Values estimated by a neural network

single-layer SnSe$_{2}$ on a TiSe$_{2}$ electrode was studied in ML-r2SCAN+rVV10, where its ideal work of separation (unrelaxed) equals 0.2 J/m2.